According to ML-DFT-HSE06, orthorhombic La2CeAgTe3S2 in #62 has an estimated VBM–CBM gap of 1.37 eV.
According to ML-DFT-r2SCAN, monoclinic Sr5Cu12MnSi6Se24 in #5 has a static dielectric constant of 13.1.
At the ML-r²SCAN+rVV10 level, a (10-11)-oriented hexagonal CrTc3Ge2 surface in #187 shows a surface formation energy of 2.22 J/m².
According to ML-DFT (LDA), a (10-11)-oriented rhombohedral Co2ZrWRu4 surface in #166 has a work function of 4.41 eV.
At the ML-DFT-r2SCAN level, a-Mo–Ir–Zr–B (39 at.% Mo, 26 at.% Ir, 15 at.% Zr and 20 at.% B) (remark: a learned potential made the glass) shows a formation energy of -0.22 eV per atom.
At the ML-r²SCAN+D3 level, amorphous Te37Sb12Se51 (remark: a learned potential made the glass) shows a formation energy of 0.01 eV per atom.
According to ML-DFT-r2SCAN, a (041)-oriented orthorhombic BiSbS4 surface in #36 (from the bulk band edges) has a VBM depth below vacuum of 5.92 eV.
At the ML-DFT-r2SCAN level, silicon dissolved at low concentration in niobium metal (Nb) shows a solution energy relative to the elemental solute of -1.10 eV.
At the ML-DFT-HSE06 level, monoclinic Ca3TmCr2Mo2O12 in #6 shows an optical permittivity ε_opt of 5.64.
According to ML-r²SCAN+rVV10 with HSE06 band edges, the Ga(111)/Pb2ZrTiO6(100) [perovskite (110)] interface (remark: this method failed a lab check) has a Schottky barrier to the conduction band of 0.74 eV.
At the ML-DFT-HSE06 level, non-crystalline lanthanum silicon yttrium oxide (Si/(La+Si+Y) = 0.45, Y/(La+Si+Y) = 0.05) (remark: a learned potential made the glass) shows an estimated electronic gap counting tail states of 5.65 eV.
According to ML-RPBE, the (001) surface of Fe4Ga in Fmmm has an adsorption energy of atomic oxygen at the GGA-RPBE level of -0.47 eV.
At the ML-r²SCAN+rVV10 level, bilayer NiS2 (remark: this method failed a lab check) shows a reversible work of separation per unit interface area of 0.448 J/m².
According to ML-DFT-r2SCAN, CoCu3Be8 in R3m has a shear modulus μ of 136 GPa.
According to ML-DFT-PBEsol, ScTi3Mn4Ge4 in P-62m has an electron-phonon resistivity at 300 K of 113 μΩ·cm.
At the ML model of a dielectric-dependent hybrid+SOC level, the PbZr0.5Sn0.5O3/KNbO3 heterojunction grown on KTaO3(001) (remark: this method failed a lab check) shows a conduction band step from the first layer to the second layer of -0.94 eV.
According to ML-DFT-r2SCAN, monoclinic RbLuYSbO6 in #5 has an ε_elec from r2SCAN of 3.21.
According to ML-r²SCAN+rVV10, triclinic In2Si6Hg2TeSe2S3 in #2 has a bulk elastic modulus of 30.8 GPa.
According to ML-DFT-r2SCAN, a (011)-oriented orthorhombic HgMg2Se3 surface in #44 has a VBM depth below vacuum of 6.18 eV.
At the ML-DFT-r2SCAN level, a Co3Mg gate on a-SiO2 (remark: a learned potential made the glass; this method failed a lab check) shows a Φm,eff of 3.44 eV.
According to ML-r²SCAN+rVV10, I4/m Ti5Se4(100) on Cmc21 Si2N2O(100) (remark: this method failed a lab check) has a work of separation (WoS) of 1.92 J/m².
According to ML-r²SCAN+rVV10 with HSE06 band edges, a Ba vacancy defect in tetragonal LiBaGeGaTe4 in #82 (remark: further charges may be stable) has an acceptor level (0/1−) above Ev of 0.07 eV.
According to ML-DFT-r2SCAN, a (112)-oriented orthorhombic MnCoZn2 surface in #71 has a surface formation energy of 1.63 J/m².
At the ML-DFT-r2SCAN level, BiCoSe in P213 shows a shear modulus μ of 68 GPa.